Estimates from a network trained on simulations for known or invented materials.

compound, symmetry, theory, remark, result
Sr2Al2Te4Pb4S5, P-1, ML-r2SCAN+rVV10, -, "isotopically pure average lattice thermal conductivity at 300 K (r2SCAN, BTE) 0.55 W/mK"
interface of BaTiO₃ with PbZrO₃ on CaZrO₃(001), -, an ML model of a dielectric-dependent hybrid + spin-orbit coupling, this method failed a lab check, VBO (BaTiO₃ relative to PbZrO₃) -0.57 eV
orthorhombic Al₅NiPtSr, #44, ML-r2SCAN meta-GGA, -, intraband plasma frequency 4.89 eV
Ni₃Si–Ga₂AsSb(110) interface, -, ML-r2SCAN meta-GGA, -, interface energy 1.05 J/m2